Predictions of a model fitted to DFT for known or invented materials (not first-principles results):

Calculations on CaSrAlGeN [P21/m] with ML-r²SCAN+rVV10 yield a Debye temperature of the mean phonon frequency of 452 K.
With ML-DFT-r2SCAN, we obtain for monoclinic Na<sub>3</sub>Re<sub>2</sub>Te<sub>5</sub>Au<sub>3</sub>S<sub>11</sub> [Cm] a Debye temperature of the mean phonon frequency of 335 K.
Calculations on cubic CdSc<sub>2</sub>S<sub>4</sub> [Fd-3m] with ML-DFT-r2SCAN yield a Debye temperature of the mean phonon frequency of 408 K.
With ML-DFT-r2SCAN, we obtain for monoclinic Cu<sub>2</sub>BaGeSeS<sub>3</sub> [Cm] a Debye temperature of the mean phonon frequency of 327 K.
With ML-DFT-r2SCAN, we obtain for Na2SrV4O12 [P4/nbm] a Debye temperature of the mean phonon frequency of 731 K.
Calculations on orthorhombic ZrV<sub>4</sub>As<sub>2</sub> [Pmm2] with ML-DFT-r2SCAN yield a Debye temperature of the mean phonon frequency of 411 K.
Calculations on SbScS3 [R3c] with ML-DFT-r2SCAN yield a Debye temperature of the mean phonon frequency of 363 K.
With ML-DFT-r2SCAN, we obtain for Sc5Ta2In3Cu6Pt4 [I4/m] a Debye temperature of the mean phonon frequency of 286 K.
With ML-DFT-r2SCAN, we obtain for cubic caesium fluoride [Fm-3m] a Debye temperature of the mean phonon frequency of 203 K.
Calculations on triclinic Ba<sub>3</sub>Mg<sub>2</sub>Ti<sub>2</sub>Co<sub>8</sub>O<sub>18</sub> [P1] with ML-r²SCAN+U yield a Debye temperature of the mean phonon frequency of 617 K.
With ML-DFT-r2SCAN, we obtain for monoclinic LaY<sub>5</sub>TaMo<sub>2</sub>O<sub>20</sub> [P2/c] a Debye temperature of the mean phonon frequency of 684 K.
With ML-DFT-r2SCAN, we obtain for orthorhombic magnesium gallium sulfide [Cccm] a Debye temperature of the mean phonon frequency of 437 K.
With ML-DFT-r2SCAN, we obtain for tetragonal Mo<sub>5</sub>Si<sub>4</sub> [P4<sub>1</sub>2<sub>1</sub>2] a Debye temperature of the mean phonon frequency of 495 K.
With ML-DFT-r2SCAN, we obtain for MgMo2O4(AsO4)2 [P21/c] a Debye temperature of the mean phonon frequency of 812 K.
With ML-DFT-r2SCAN, we obtain for triclinic Bi<sub>6</sub>Ti<sub>3</sub>WO<sub>18</sub> [P1] a Debye temperature of the mean phonon frequency of 610 K.
Calculations on Fe9Ni4Pd3 [P4bm] with ML-DFT-r2SCAN yield a Debye temperature of the mean phonon frequency of 364 K.
With ML-DFT-r2SCAN, we obtain for cubic Cu<sub>2</sub>ZrIn [Fm-3m] a Debye temperature of the mean phonon frequency of 265 K.
With ML-DFT-r2SCAN, we obtain for tetragonal Sr<sub>2</sub>Ca<sub>3</sub>In<sub>9</sub>Sn<sub>8</sub>Ru [P4<sub>2</sub>/mmc] a Debye temperature of the mean phonon frequency of 186 K.
Calculations on monoclinic AuPtLa [C2/m] with ML-r²SCAN+rVV10 yield a Debye temperature of the mean phonon frequency of 169 K.
With ML-DFT-r2SCAN, we obtain for orthorhombic Tb<sub>2</sub>GaSe [Cmcm] a Debye temperature of the mean phonon frequency of 243 K.
Calculations on monoclinic Ti<sub>8</sub>ZnBi<sub>2</sub> [C2/m] with ML-DFT-r2SCAN yield a Debye temperature of the mean phonon frequency of 330 K.
With ML-DFT-r2SCAN, we obtain for trigonal samarium oxysulfide [P-3m1] a Debye temperature of the mean phonon frequency of 508 K.
With ML-r²SCAN+U, we obtain for Mn2IrO4(O2) [Pm] a Debye temperature of the mean phonon frequency of 791 K.
With ML-DFT-r2SCAN, we obtain for RuFe2 [I4/mmm] a Debye temperature of the mean phonon frequency of 385 K.